# ML estimates

Crystal	Symmetry	Theory	Result
C$_{12}$H$_6$N$_2$O$_2$S$_2$	P2$_1$/c	ML-r2SCAN	electronic permittivity by r2SCAN 3.5
Li$_2$O$_2$Se	C2/c	ML-HSE06	electronic permittivity 3.4
Be$_3$MgSe$_4$	P$\bar{4}$3m	ML-r2SCAN	electronic permittivity by r2SCAN 5.3
CaAs2O4	C222	ML-HSE06	electronic permittivity 3.4
BaRaGd2Ag2Se6	P-1	ML-r2SCAN+rVV10 and PBEsol	electronic permittivity 7.8
Cd2InMo3Se8	R-3m	ML-r2SCAN and r2SCAN+rVV10	electronic permittivity 10
NiBe$_2$O$_3$	Cmc2$_1$	ML-r2SCANh	electronic permittivity 3.7
TeO2F2	I41md	ML-r2SCAN	electronic permittivity 3.1
Co$_3$S$_4$P$_6$O$_{24}$	P$\bar{1}$	ML-HSE06	electronic permittivity 2.6
CaBaLi$_2$I$_6$	C2	ML-r2SCAN	electronic permittivity 3.5
Cu$_2$KCsTeS	Pmmn	ML-r2SCAN	electronic permittivity by r2SCAN 4.5
manganese(II) metaphosphate (MnP$_2$O$_6$)	C222$_1$	ML-HSE06	electronic permittivity 2.5